Machine-learning estimates, not calculations

- ZrTe2(0001) (P-3m1) on Ta5Si3(110) (I4/mcm): ML-r2SCAN+rVV10 separation work 1.76 J m-2
- AuSn(10-11) (P63/mmc) on WSi2(001) (I4/mmm): ML-r2SCAN+rVV10 separation work 2.14 J m-2
- SiC(110) (F-43m) on SrAgP(0001) (P63/mmc): ML-r2SCAN+rVV10 separation work 1.21 J m-2
- PtCoO2(11-20) (R-3m) on MgAl2C2(0001) (P-3m1): ML-r2SCAN+rVV10 (remark: this method failed a lab check: work of separation) separation work 2.57 J m-2
- Ni5Ge3(100) (C2) on Au(110) (Fm-3m): ML-r2SCAN+rVV10 separation work 2.65 J m-2
- LaNi2(111) (Fd-3m) on Hf3AlN(021) (Cmcm): ML-r2SCAN+rVV10 separation work 2.68 J m-2
- P42/nmc ZrO2(100) on R-3m Bi2Se3(0001): ML-r2SCAN+rVV10 separation work 0.47 J m-2
- Ti3AlC(100) (Pm-3m) on KF(100) (Fm-3m): ML-r2SCAN+rVV10 (remark: this method failed a lab check: work of separation) separation work 0.51 J m-2